In place of calculations or measurements, all entries below give a machine-learned model's estimate of what the named method would yield. Some random noise has been added.

Estimated HSE06 predicts the defect-pair binding energy (all species neutral, positive for attraction) for vanadium on a host lattice site and Ga substituting for Si on neighbouring sites in silicon to be about 1.4 eV.
Checked the estimated HSE06 incremental binding energy (separate cluster and interstitial minus the combined complex, all neutral) for the defect in Ge made by adding interstitial Ag to the S4V cluster and got 2.31 eV.
Modelling a complex of one vacancy and two Al on adjoining lattice sites in germanium after capturing one Cr atom in an interstitial position with estimated HSE06, one finds that the interstitial binding energy (relative to the existing neutral cluster and a distant neutral interstitial, positive if bound) is 2.64 eV.
Evaluating the pair dissociation energy (energy needed to split the neutral pair into isolated neutral defects) for a defect pair in SiGe (F-43m) with interstitial Nb next to O on the Ge sublattice with estimated HSE06 gives 2.1 eV.
Here the overall cluster binding energy (all species neutral, positive when more stable than the fully separated parts) for a vacancy decorated with one Se and three Sn on adjacent substitutional sites in Si (Fd-3m) is given by estimated HSE06 as 5.25 eV.
For SiGe (F-43m) containing Cr substituting for Ge and Sn occupying one Ge site as nearest neighbours, the estimated HSE06 binding energy (energy released when two neutral defects form a neutral pair) is about 0.1 eV.
The estimated HSE06 binding energy (cost of moving the two defects far apart, all species neutral) for the nearest-neighbour pair of the P_Ge substitutional defect and a single W atom replacing Si in SiGe (F-43m) is 1.73 eV.
For a vacant site bordered by three C and one N in substitutional positions in silicon, the cluster binding energy (isolated neutral vacancy and dopants minus the neutral cluster) expected from estimated HSE06 is 4.3 eV.
With exchange and correlation described by estimated HSE06, the binding energy (separated minus paired, all defects neutral) for SiGe (F-43m) with the Sb_Ge substitutional defect sitting right next to Hf at a site normally held by Si is 1.21 eV.
The short answer is that the estimated HSE06 pair binding strength (energy by which the neutral pair lies below its separate neutral constituents) for the nearest-neighbour pair of Br on the Si sublattice and substitutional Ba in Si is about 3.4 eV.
Within estimated HSE06, the incremental binding energy (separate cluster and interstitial minus the combined complex, all neutral) for the vacancy-centred CV cluster in germanium after capturing the Nb interstitial comes to 4.3 eV.
For one Li atom in place of a host Ge atom immediately neighbouring the Br_Si substitutional defect in SiGe (F-43m), the binding energy (energy released when two neutral defects form a neutral pair) expected from estimated HSE06 is 3.3 eV.
Turning to one Mo atom in an interstitial position immediately neighbouring an interstitial Ag atom in Si, the estimated HSE06 pair stabilization energy (energy saved by combining two neutral defects into a neutral complex) amounts to 0.1 eV.
Evaluating the defect-pair binding energy for an extra Pt atom between lattice sites and a single P atom replacing Ge in adjacent positions in the Ge lattice (remark: all defects neutral) with estimated HSE06 gives about 0.3 eV.
The table lists the estimated HSE06 stepwise interstitial binding energy for the Co interstitial bound to the Si3V cluster in germanium (remark: all defects neutral) as 4.1 eV.
